Surrogate-model predictions

A complex of substitutional carbon on the oxygen sublattice and a Cl_i interstitial in monoclinic ZrO2 was studied in estimated HSE06, where its binding energy of the pair in charge state +1 equals 1.85 eV. Within ML-estimated HSE06, an extra F atom between lattice sites adjacent to Ti substituting for Cu in cuprite Cu2O is found to have a E_B (neutral) of 2.5 eV. Within ML-predicted HSE06, the nearest-neighbour configuration of a single N interstitial and S occupying one O site in β-Ga2O3 (C2/m) is found to have a complex binding energy with E_F at the host's own trapped hole's level of -1.26 eV. Within estimated HSE06, a complex of F on the N site and a Na atom occupying a B site in BN (F-43m) is found to have a fixed-charge binding energy for F_N(+2) + Na_B(-1) → F_N–Na_B(+1) of 4.05 eV.